Estimates, from a fitted model

# ML-estimated band gap [eV]; ML-estimated bulk modulus [GPa]
rhombohedral RbY0.6Dy0.4S2 (R-3m) is 3.79 46
Ce2TlAgSe4 is 1.41 46
CoCs2S10 is 1.88 16
Ge0.4Ca0.6Se is 1.76 45
KPFeO4 is 3.39 55
Sn0.99Pb0.01S2 is 2.19 29
Rb2SnHgSe4 is 2.07 19
Tl0.97In0.9Sn0.03O2 is 2.75 77
Li2Al2Tm3H17 is 3.40 58
Sr2Mn3O8 is 1.73 130
Cs2SrSn3Se8 is 1.99 17
In0.97Ga0.03As0.56Sb0.44 is 0.17 55
La0.25Y0.75H3 is 2.35 75
CuZn2(VTe4)2 is 0.35 35
orthorhombic SrCdSnSe4 (Ama2) is 2.13 33
Li2SeO3 is 5.27 40